Wherever a method is named below, the value is a machine-learned estimate of what it would give, not a calculation or measurement. Some random noise has been added.

This section concerns H on O's site next to interstitial Pt in Cu2O (Pn-3m), whose pairing energy for neutral defects (energy released on pairing) in ML-estimated hybrid DFT (HSE06) is about 2.1 eV.
For Pt on Ga's site next to interstitial B in zinc-blende GaAs (F-43m), we find the ML-estimated hybrid DFT (HSE06) association energy (> 0 is attractive) for neutral defects to be about 2.2 eV.
Note on the As-Ta pair (As$_{\mathrm{In}}$–Ta$_{\mathrm{i}}$) in indium gallium zinc oxide (InGaZnO$_4$) (P2/m, no. 10, an ordered alloy): pairing energy (neutral pair from neutral constituents, isolated defects minus complex) with ML-estimated hybrid DFT (HSE06) is about 2.79 eV.
ML-estimated hybrid DFT (HSE06) binding energy of the complex (energy released on pairing) for neutral pair from neutral constituents for the Bi-O pair (Bi_Te–O_Te) in zincblende cadmium(II) telluride (#216): 0.7 eV.
We consider a pair made of N substituting for As and the N interstitial in cubic BAs (F-43m, #216), for which the ML-estimated hybrid DFT (HSE06) E$_{b}$ (neutral pair from neutral constituents, energy cost of separating the pair) is about 2.6 eV.
The ML-estimated hybrid DFT (HSE06) data give the pair binding energy (positive means attraction) for neutral pair from neutral constituents for the complex formed by an interstitial silver atom and a nitrogen substitutional on carbon (Ag$_{\mathrm{i}}$–N$_{\mathrm{C}}$) in 3C-carborundum as 1.6 eV.
Question: For a missing Be atom next to Ge on the Be site in wurtzite beryllium monoxide (P6₃mc), what is the pair binding energy (neutral defects, > 0 is attractive) in ML-estimated hybrid DFT (HSE06)? Answer: about 7.2 eV.
